Estimated by a model fitted to DFT

Q: What does estimated HSE06 give for substitutional C on the O site immediately neighbouring N substituting for O in rutile GeO2?
A: The E_B (neutral) is 1.42 eV.

Task: estimate the estimated HSE06 result for Nb on Zn's site next to Si on In's site in InGaZnO4 in P2/m (an ordered alloy).
Answer: complex binding energy, Nb_Zn(+1) + Si_In(+1) → Nb_Zn–Si_In(+2) -0.12 eV

Task: estimate the ML-predicted HSE06 result for a complex of gold replacing a carbon atom and beryllium substituting for silicon in 4H-SiC (remark: shallow levels aren't counted).
Answer: 0/-1 charge-state transition energy above the VBM 1.24 eV

Task: estimate the ML-estimated r2SCAN result for migration of the vanadium interstitial in trigonal SiO₂ in P3₂21, trigonal (α-quartz, q = +1).
Answer: migration barrier 0.85 eV

Q: What does ML-estimated HSE06 give for nitrogen in place of one antimony atom paired with a chromium interstitial in GaSb-I?
A: The binding energy of the complex formed via N_Sb(0) + Cr_i(0) → N_Sb–Cr_i(0) is 0.56 eV.

Task: estimate the surrogate HSE06 result for an extra, interstitial Fe atom beside Hf on the Zr site in monoclinic ZrO2.
Answer: binding energy (positive if they attract) (Hf_Zr(0) + Fe_i(-1) → Hf_Zr–Fe_i(-1)) 0.09 eV

Q: What does ML-predicted r2SCAN give for Cd on Y moving with a neighbouring V_Y, q = -4 in rhombohedral YOF?
A: The migration enthalpy is 2.76 eV.

Task: estimate the ML-estimated HSE06 result for interstitially diffusing Re carrying total charge +3 in ZnO in P63mc (wurtzite).
Answer: migration barrier 1.28 eV